Estimated by a model fitted to DFT

compound; space group; system; theory; result
Si2N2O; Cmc21; C on N's site next to Te on O's site; ML-DFT-HSE06; binding energy (positive if they attract) (between neutral defects) 0.39 eV
quartz (silica); P3_221, no. 154; complex of interstitial oxygen and a cadmium dopant on a silicon site; ML-DFT-HSE06; binding energy (positive if they attract) (Fermi level at mid-gap) 0.79 eV